Surrogate-model predictions for materials that may not exist

Task: estimate the ML-DFT (r2SCAN) result for Mg₅In₈Sn (I4̄).
Answer: estimated E_gap 0.0 eV

Q: What does ML-DFT (r2SCAN) give for Hf₂NSe₂ (R3̄m)?
A: The shear modulus is 28 GPa.

Q: What does ML-DFT (r2SCAN) give for Ta5GeBP (Imm2)?
A: The shear modulus is 141 GPa.

Task: estimate the ML-DFT (r2SCAN) result for the (104) surface plane of CsNiAs (P4/nmm).
Answer: ΔE_ads(HCOO) at the r²SCAN level -2.3 eV

Task: estimate the ML-DFT (r2SCAN) result for KTl(SeH)2 (P-1).
Answer: electronic dielectric constant 4.8

Task: estimate the ML-DFT (r2SCAN) result for the (331) surface plane of Mn₂C (Fm3̄m).
Answer: work function Φ 3.9 eV

Task: estimate the ML-r2SCAN with HSE06 band edges result for the Mg₂Er/ZnTe (001) contact (remark: this method failed a lab check; 4f levels left out).
Answer: n-type Schottky barrier 0.8 eV

Task: estimate the ML-r2SCAN+D3 result for amorphous Se-Ge-Sb (37 at.% Ge and 12 at.% Sb, balance Se) (remark: a learned potential made the glass).
Answer: estimated band gap excluding tail states 1.4 eV